Surrogate-model predictions

| compound | theory | remark | W$_{sep}$ [J/m^2] |
|---|---|---|---|
| hexagonal InN (11-20)/tetragonal ZnGeAs$_{2}$ (101) interface | ML-r2SCAN+rVV10 | - | 1.3 |
| Cmc21 MoP2(111) on Pnma Sb2Se3(100) | ML-r2SCAN+rVV10 | this method failed a lab check: work of separation | 0.7 |
| Ce (001) deposited on niobium monoxide-type NbO (110) | ML-r2SCAN+rVV10 | this method has passed no lab check, and failed one on pairs that react | 3.4 |
| Ia-3d Y3Al5O12(110) on F-43m LiZnN(110) | ML-r2SCAN+rVV10 | - | 2.3 |